Machine-learned estimates follow: all values approximate what the named method would give, and none is a calculation or measurement. Some random noise has been added.

System: an overlayer of Au(001) on ScB2(10-11) with O at a coverage of 0.50 ML at the buried interface (remark: not checked against measurements); functional: ML-r²SCAN; interfacial work of separation (both surfaces relaxed, impurity retained by the one that binds it more strongly): 0.7 J/m².
For the Ag(111)/baddeleyite-type HfO2(001) interface with Cl at 8.2 atoms per nm² (remark: this method failed a lab check: a work of adhesion's change between two substrates), we find the ML-r2SCAN+rVV10 work of adhesion (energy per area to part the interface into relaxed surfaces, leaving the impurity where the energy is lower) to be 0.5 J/m².
If ML-r2SCAN+rVV10 is used for TiN(001) on V2C(110) with B at a dose of 2.7e14 cm^-2 where the two meet (remark: this method has passed no lab check, and failed one on pairs that react), the resulting relaxed work of separation (impurity left on the energetically preferred surface) is about 3.2 J/m².
Method: ML-r2SCAN+rVV10; property: work of separation; structure: an interface holding 7.2e14 H atoms per square centimetre between Sb(0001) and Mo-terminated SrMoO3(001) (remark: this method has passed no lab check, and failed one on pairs that react); value: about 0.38 J/m².
The predicted relaxed interfacial work of separation for the interface between Os(0001) and BeO(11-20) containing an amount of H equivalent to 3/4 ML (remark: this method failed a lab check: a work of adhesion's change between two substrates), using ML-r2SCAN+rVV10, is 0.6 J/m².
At the ML-r2SCAN+rVV10 level, the work of separation (relaxed, with the impurity staying on whichever surface gives the lower energy) for NiAl(110) on NbN(001) with H at a dose of 1.0e15 cm^-2 where the two meet (remark: this method has passed no lab check, and failed one on pairs that react) is 1.10 J/m².
Method: ML-r²SCAN; property: relaxed separation energy per unit area; structure: ε-TaN-type TaN(11-20) coated with CoAl(110), with 0.57 ML of C at the boundary (remark: not checked against measurements); value: 0.9 J/m².
In this work, the relaxed separation work (lower of the values for leaving the impurity on the film or on the substrate) for Ba(110) bonded to Ni2Si(100) with 7.7e14 S atoms per square centimetre in between (remark: this method has passed no lab check, and failed one on pairs that react) at the ML-r2SCAN+rVV10 level is about 0.78 J/m².
